formula	space group	system	method	remark	result
Mg5Sr2Ba3Te6Se4	Pm	-	ML-G0W0 with spin-orbit coupling	-	estimated E_gap 2.87 eV
NdRb5O4	Pbca	-	ML-DFT-r2SCAN	-	enthalpy of formation -1.76 eV per atom
TbNb4Se8	P63/mmc	-	ML-DFT-r2SCAN	-	enthalpy of formation -1.29 eV per atom
Ni4Fe3Ta3Ca2O18	R3	-	ML-r2SCAN+U	-	effective mass (holes) 5.0 m_0
AlOF	P21/c	-	ML-DFT-r2SCAN	-	direction-averaged phonon thermal conductivity of the isotopically pure crystal at room temperature from the Boltzmann transport equation with r2SCAN 9.9 W m⁻¹ K⁻¹
Fe5Cr5Mn2B6	Immm	-	ML-DFT-r2SCAN	-	ρ(300 K) 82 μΩ-cm
Fm-3m NdSe(100) on F-43m BAs(111)A, fit 3	-	-	ML-r2SCAN+rVV10 with HSE06 band edges	this method failed a lab check; 4f levels left out	n-SBH 1.48 eV
Mn2O13Cr2	Pba2	neutral missing oxygen atom (VO), O-rich	ML-r2SCAN+rVV10	-	ΔE_f 0.56 eV